Properties predicted by machine learning for materials that may not exist.

[ML-DFT (r2SCAN)] DyIr2Ge (Pnma, orthorhombic): bulk elastic modulus = 185 GPa
[ML-DFT (r2SCAN)] Ag2MgZnSe4 (P3m1, trigonal): bulk elastic modulus = 57 GPa
[ML-DFT (PBEsol)] Li21Ta7Tl4WO33 (Pmn2_1, orthorhombic): bulk elastic modulus = 58 GPa
[ML-r²SCAN+rVV10] SrRa2Sb2 (P-3m1, trigonal): bulk elastic modulus = 25.7 GPa
[ML-DFT (r2SCAN)] Y2AuGa (Fm-3m, cubic): bulk elastic modulus = 81 GPa
[ML-r²SCAN+rVV10] La6P2TeS3 (C2/m, monoclinic): bulk elastic modulus = 78 GPa
[ML-DFT (r2SCAN)] CaPbTeO6 (P-31c, trigonal): bulk elastic modulus = 97 GPa
[ML-DFT (r2SCAN)] PmTi2Ga2 (I4/mmm, tetragonal): bulk elastic modulus = 91 GPa
[ML-DFT (r2SCAN)] Ba2MgN2 (Cmc2_1, orthorhombic): bulk elastic modulus = 53 GPa
[ML-DFT (r2SCAN)] CrRu3Si4 (R3, rhombohedral): bulk elastic modulus = 209 GPa
[ML-DFT (r2SCAN)] AuAs3 (Pmm2, orthorhombic): bulk elastic modulus = 79 GPa
[ML-r²SCAN+rVV10] AgPdIn2Se4 (Fmm2, orthorhombic): bulk elastic modulus = 55 GPa